{"compound": "Zn5FeSc6", "space_group": "Immm", "method": "ML-r²SCAN", "predicted energy gap [eV]": 0.00}